Values estimated by a neural network for known or invented materials

PtPd9V2 [P4/mmm] / ML-DFT-r2SCAN / compression modulus: 190 GPa
YAlO3 [P63cm], interstitial H, in the growth that favours it most / ML-r2SCAN with HSE06 band edges (remark: further charges may be stable) / defect formation energy with EF halfway between the VBM and CBM: 1.01 eV
NaY2S3 [C2/m] / ML-DFT-HSE06 / predicted energy gap: 0.00 eV
SmK3Sb2 [Ia-3] / ML-r2SCAN, quasi-harmonic to first order / r2SCAN-calculated average linear thermal expansivity at T = 300 K: 19.9 ×10⁻⁶ K⁻¹
Ag2SiTeS2 [Cc], Vac(Ag)^×, at the Ag-rich extreme / ML-r2SCAN+rVV10 / ΔEf: 0.52 eV
ZnSe/InP on AlP0.75Sb0.25(110) / ML-HSE06 + spin-orbit coupling (remark: this method failed a lab check) / valence-band edge of ZnSe above that of InP: -0.68 eV
melt-quenched amorphous Ta2O5–Nb2O5–TiO2 (67 mol% Ta2O5, 21.7 mol% Nb2O5, 11.3 mol% TiO2) / ML-r2SCAN with HSE06's shift (remark: a learned potential made the glass; this method failed a lab check) / predicted Tauc-plot optical bandgap: 4.38 eV
melt-quenched amorphous ZnO–WO3–Ga2O3–SiO2 (42 mol% ZnO, 29.8 mol% WO3, 10.5 mol% Ga2O3, 17.7 mol% SiO2) / ML-r2SCAN+rVV10 (remark: a learned potential made the glass) / tensile modulus: 58 GPa
Fe2Zn3Nb12Si7 [P4/mcc], Vac(Si)^×, at the Si-rich extreme / ML-DFT-r2SCAN / ΔEf: 3.13 eV
CaLu9Zr11AsN20 [R-3m] / ML-DFT-r2SCAN / formation energy: -1.93 eV atom⁻¹
a-SiO2/(B,Ti)Ox/a-HfO2 (B:Ti = 75:25 in the interlayer) / ML-DFT-r2SCAN (remark: a learned potential made the glass; this method failed a lab check; the HfO2 is largely crystalline) / threshold voltage shift ΔVth: -0.097 V
melt-quenched amorphous HfO2–Al2O3–La2O3–Ta2O5 (59.2 mol% HfO2, 17.6 mol% Al2O3, 16.9 mol% La2O3, 6.3 mol% Ta2O5) / ML-r2SCAN+rVV10 (remark: a learned potential made the glass) / formation energy E_f: -3.59 eV atom⁻¹